* FeZnSbO₅ [No. 15]: ML-r2SCAN+U shifted to the HSE06 gap direct absorption at 589 nm 0.0 per μm
* BaSb₂Se₄ [No. 1]: ML-r2SCAN+rVV10 shifted to the HSE06 gap direct absorption at 589 nm 4.0 per μm
* K2SiGeO4 [Pmn21]: ML-r2SCAN+U shifted to the HSE06 gap direct absorption at 589 nm 0.0 per μm
* Ra₂CdN₂ [No. 139]: ML-r2SCAN shifted to the HSE06 gap direct absorption at 589 nm 6.3 per μm
* CaMgMo5O13 [P222]: ML-r2SCAN+U shifted to the HSE06 gap direct absorption at 589 nm 16.5 per μm
* K₂SrZrV₄Sb₂O₁₉ [No. 62]: ML-r2SCAN shifted to the HSE06 gap direct absorption at 589 nm 0.0 per μm
* SrZnAsF [P4/nmm]: ML-r2SCAN shifted to the HSE06 gap + spin-orbit coupling direct absorption at 589 nm 0.6 per μm
* Mn₂ZrO₆ [No. 12]: ML-r2SCAN+U+rVV10 shifted to the HSE06 gap direct absorption at 589 nm 0.0 per μm
* PuInCl₃ [No. 62]: ML-r2SCAN+rVV10 shifted to the HSE06 gap direct absorption at 589 nm 0.4 per μm
* Cs₂CuGeTe₄ [No. 121]: ML-r2SCAN+rVV10 shifted to the HSE06 gap direct absorption at 589 nm 19.3 per μm
* CaI2 [P63mc]: ML-r2SCAN shifted to the HSE06 gap + spin-orbit coupling direct absorption at 589 nm 0.0 per μm
* CaCdPoO [P63mc]: ML-r2SCAN+rVV10 shifted to the HSE06 gap direct absorption at 589 nm 4.5 per μm
* SnSiO₃ [No. 14]: ML-r2SCAN+rVV10 shifted to the HSE06 gap direct absorption at 589 nm 0.0 per μm
* CaAcRu₂O₈ [No. 9]: ML-r2SCAN+U shifted to the HSE06 gap direct absorption at 589 nm 16.8 per μm
* ordered Mg₀.₈Hg₀.₂Te₀.₅Se₀.₅ [No. 1]: ML-r2SCAN shifted to the HSE06 gap + spin-orbit coupling direct absorption at 589 nm 1.6 per μm
* ordered CaZr₀.₈Ti₀.₂O₃ [No. 8]: ML-r2SCAN shifted to the HSE06 gap direct absorption at 589 nm 0.0 per μm
* AgUCl₆ [No. 12]: ML-r2SCAN+rVV10 shifted to the HSE06 gap direct absorption at 589 nm 0.0 per μm
* Cs₂PrYTe₄ [No. 194]: ML-r2SCAN+rVV10 shifted to the HSE06 gap direct absorption at 589 nm 0.0 per μm
* NaK3Ag2Bi2 [Pm]: ML-r2SCAN shifted to the HSE06 gap + spin-orbit coupling direct absorption at 589 nm 33.1 per μm
* BaLi₂ZrS₄ [No. 23]: ML-r2SCAN+rVV10 shifted to the HSE06 gap direct absorption at 589 nm 0.0 per μm
* AgSbO₂ [No. 62]: ML-r2SCAN shifted to the HSE06 gap direct absorption at 589 nm 0.0 per μm
* HfW₂O₈ [No. 163]: ML-r2SCAN+rVV10 shifted to the HSE06 gap direct absorption at 589 nm 0.0 per μm
* C14H24Ag2F4O4Te4 [P-1]: ML-r2SCAN+rVV10 shifted to the HSE06 gap direct absorption at 589 nm 0.0 per μm
* Na₂CoReCl₈ [No. 4]: ML-r2SCAN+rVV10 shifted to the HSE06 gap direct absorption at 589 nm 0.1 per μm